Q: What does ML-r2SCAN+rVV10 give for the P4/nmm LaOBr(001)/P$\bar{3}$m1 CaZn$_2$As$_2$(0001) interface (remark: this method failed a lab check)?
A: The work of separation is 0.33 J/m^2.